Estimates, from a fitted model

# ML-estimated c-axis lattice constant [ångströms]; ML-estimated formation enthalpy [eV/atom]; ML-estimated linear thermal expansion coefficient [ppm/K]
P0.0263Ti0.8497Fe1.914Nb0.21 [P63/mmc] 8.92 -0.26 10.8
ZnSbAsO [P4/nmm] 11.34 -0.72 12.7
Gd0.9Y0.1PtZr [No. 189] 5.55 -0.91 10.0
LiCo0.5Fe0.5O2 [R-3m] 15.59 -1.86 11.5
Zr0.13Ti0.87S2 [No. 164] 7.28 -1.48 16.2
AuBaGaP2 [No. 139] 13.37 -0.74 12.8
F7Rb3Sn [No. 127] 6.29 -2.94 27.1
Sr5Ho8Co4S21 [I4/m] 8.94 -1.96 13.2
Pr0.5Nd0.5H3O3 [No. 176] 4.118 -2.09 16.5
Mn12Sc2As7 [P-6] 3.967 -0.48 17.0
Hf7O16Sr2 [No. 148] 17.05 -3.80 7.4
SrMnPF [P4/nmm] 8.76 -2.17 15.9
YCuPb [P6/mmm] 6.45 -0.47 14.5
BaH4N2 [No. 142] 11.97 -0.55 19.0
As3Mo5 [No. 140] 4.889 -0.25 9.2
MnNb2Co3S9 [P-3c1] 12.05 -0.86 12.8
FeO2Sr3 [No. 136] 8.42 -1.82 18.0
BrGdLu2O4 [No. 123] 10.81 -3.58 9.8
Sc0.04Dy0.96Ni0.74Bi1.76 [No. 129] 9.55 -0.62 14.3
CoLaNd3S7 [No. 173] 8.24 -2.05 12.6
FeInO4Zn [No. 166] 19.40 -1.82 7.5
NdTl2 [No. 194] 6.85 -0.48 18.5
Ge17Mg12O58Tl8 [No. 81] 8.25 -2.00 7.1
Tb2Ga4FePb2 [I4/mmm] 12.50 -0.48 15.0
AsCdOPr [No. 129] 9.76 -1.88 12.7
AlFIn [No. 191] 8.75 -1.35 19.9
DyPdSi [No. 186] 4.967 -1.04 11.8
CSn2 [No. 194] 12.01 0.54 7.6
Mg8F3O10 [I4/mmm] 9.67 -2.72 13.0
BeNRb [No. 194] 8.93 -0.62 17.0
CaHO3P [No. 148] 9.36 -2.51 14.9
Ca2.2Sr0.8N2 [No. 167] 12.65 -0.88 14.4